Machine-learning estimates, not calculations

TaSe3(001)/CoGa(110) stack by ML-estimated r2SCAN+rVV10 → work per unit area to separate the interface into two free surfaces 1.13 J m⁻²
Pnna BiTaO4(010) on R-3 ZnSnF6(01-12) by ML-estimated r2SCAN+rVV10 → work per unit area to separate the interface into two free surfaces 0.29 J m⁻²
CaAg(001)/InP(110) stack by ML-estimated r2SCAN+rVV10 (remark: this method failed a lab check: work of separation) → work per unit area to separate the interface into two free surfaces 1.59 J m⁻²
P21/m ZrTe3(001) on Fm-3m Pt(111) by ML-estimated r2SCAN+rVV10 → work per unit area to separate the interface into two free surfaces 1.63 J m⁻²
NiSi(001)/ScN(100) stack by ML-estimated r2SCAN+rVV10 (remark: this method failed a lab check: work of separation) → work per unit area to separate the interface into two free surfaces 2.09 J m⁻²
MnSb(10-10)/SrF2(110) stack by ML-estimated r2SCAN+rVV10 (remark: this method failed a lab check: work of separation) → work per unit area to separate the interface into two free surfaces 0.4 J m⁻²
Pt3Ge(101)/Pm(0001) stack by ML-estimated r2SCAN+rVV10 → work per unit area to separate the interface into two free surfaces 3.93 J m⁻²
CaF2(110)/Ga2Se3(010) stack by ML-estimated r2SCAN+rVV10 → work per unit area to separate the interface into two free surfaces 0.8 J m⁻²
Li(110)/Lu2WO6(001) stack by ML-estimated r2SCAN+rVV10 (remark: this method failed a lab check: work of separation) → work per unit area to separate the interface into two free surfaces 1.9 J m⁻²
TaGe2(10-10)/Ni3C(01-12) stack by ML-estimated r2SCAN+rVV10 → work per unit area to separate the interface into two free surfaces 4.03 J m⁻²
cubic CuI(110)/CrN(100) stack by ML-estimated r2SCAN+rVV10 → work per unit area to separate the interface into two free surfaces 0.69 J m⁻²
I4/mmm Sr2TiO4(001) on Pa-3 FeS2(100) by ML-estimated r2SCAN+rVV10 → work per unit area to separate the interface into two free surfaces 0.73 J m⁻²
NiAl(110)/ReO3(110) by ML-estimated r2SCAN+rVV10 (remark: this method has passed no lab check, and failed one on pairs that react) → reversible work per unit area to separate the interface into two free surfaces 1.22 J m⁻²
Fm-3m TbTe(100) on P6/mmm CoSn(0001) by ML-estimated r2SCAN+rVV10 → work per unit area to separate the interface into two free surfaces 1.87 J m⁻²
C2/m Sc2Si2O7(010) on P42/mnm TiO2(101) by ML-estimated r2SCAN+rVV10 → work per unit area to separate the interface into two free surfaces 1.14 J m⁻²
P63/mmc PtSb(10-11) on P-421m BaS3(100) by ML-estimated r2SCAN+rVV10 (remark: this method failed a lab check: work of separation) → work per unit area to separate the interface into two free surfaces 0.92 J m⁻²
W(110)/Ta3N5(110) by ML-estimated r2SCAN+rVV10 (remark: this method failed its lab check) → reversible work per unit area to separate the interface into two free surfaces 2.79 J m⁻²
ZrTe(11-20)/SbI3(0001) stack by ML-estimated r2SCAN+rVV10 (remark: this method failed a lab check: work of separation) → work per unit area to separate the interface into two free surfaces 1.14 J m⁻²
I41/amd YSi2(103) on P-4m2 HgCdTe2(100) [zincblende (110)] by ML-estimated r2SCAN+rVV10 (remark: this method failed a lab check: work of separation) → work per unit area to separate the interface into two free surfaces 0.64 J m⁻²
Pnnm NiSb2(010) on C2/m As2Te3(100) by ML-estimated r2SCAN+rVV10 (remark: this method failed a lab check: work of separation) → work per unit area to separate the interface into two free surfaces 0.66 J m⁻²
Ag(110)/ScNi2(111) stack by ML-estimated r2SCAN+rVV10 → work per unit area to separate the interface into two free surfaces 2.83 J m⁻²
Pd7Se4(010)/Ti5Si3(10-10) stack by ML-estimated r2SCAN+rVV10 → work per unit area to separate the interface into two free surfaces 4.16 J m⁻²
tetragonal ZrO2(001)/Ba2OTe(001) stack by ML-estimated r2SCAN+rVV10 → work per unit area to separate the interface into two free surfaces 0.65 J m⁻²
P4/mbm Ta3B2(111) on Fm-3m Au(110) by ML-estimated r2SCAN+rVV10 → work per unit area to separate the interface into two free surfaces 3.69 J m⁻²